Estimates for ideal, clean interfaces

Task: estimate the ML-r2SCAN+rVV10 result for Co2FeGa(100) on top of InGaP2(100) [zincblende (110)] (remark: this method failed a lab check: work of separation).
Answer: work of separation 2.6 J/m²

Q: What does ML-r2SCAN+rVV10 give for MgI2(0001) on top of Ag2BaSnSe4(010)?
A: The work of separation is 0.2 J/m².

Q: What does ML-r2SCAN+rVV10 give for In(110) on top of Zr2Si(001)?
A: The work of separation is 2.6 J/m².

Q: What does ML-r2SCAN+rVV10 give for a CuPd(110) coating on MoO2(100) (remark: this method has passed no lab check, and failed one on pairs that react)?
A: The work of separation is 1.6 J/m².

Task: estimate the ML-r2SCAN+rVV10 result for Zr2Ni(101) on top of SrCaGe(001) (remark: this method failed a lab check: work of separation).
Answer: work of separation 1.5 J/m²

Q: What does ML-r2SCAN+rVV10 give for R-3m NaScO2(10-11) on I-42m Cu2HgSiTe4(103)?
A: The work of separation is 0.8 J/m².

Q: What does ML-r2SCAN+rVV10 give for TbNiSb(110) on top of AlSb(110)?
A: The work of separation is 1.7 J/m².

Q: What does ML-r2SCAN+rVV10 give for LaOBr(001) on top of rhombohedral InSe(0001)?
A: The work of separation is 0.2 J/m².

Q: What does ML-r2SCAN+rVV10 give for Ru7B3(10-10) on top of WN(0001)?
A: The work of separation is 6.3 J/m².

Q: What does ML-r2SCAN+rVV10 give for Cmcm CaTi2O4(001) on P4/mmm TaRu(110)?
A: The work of separation is 2.7 J/m².

Task: estimate the ML-r2SCAN+rVV10 result for ZrRu(100) on top of PtS(001) (remark: this method failed a lab check: work of separation).
Answer: work of separation 4 J/m²

Q: What does ML-r2SCAN+rVV10 give for R32 Ni3S2(10-11) on Immm Rb2PtS2(001) (remark: this method failed a lab check: work of separation)?
A: The work of separation is 0.5 J/m².

Q: What does ML-r2SCAN+rVV10 give for PdCu3(110) on top of MoP2(010)?
A: The work of separation is 2.6 J/m².

Task: estimate the ML-r2SCAN+rVV10 result for NiB(010) on top of Sr3Ti2O7(001) (remark: this method failed a lab check: work of separation).
Answer: work of separation 0.7 J/m²

Q: What does ML-r2SCAN+rVV10 give for P63mc MoN(10-11) on Pnnm Pd2B(101)?
A: The work of separation is 2.6 J/m².

Q: What does ML-r2SCAN+rVV10 give for C2/m NbSb2(20-1) on Cmcm YGe3(010)?
A: The work of separation is 2 J/m².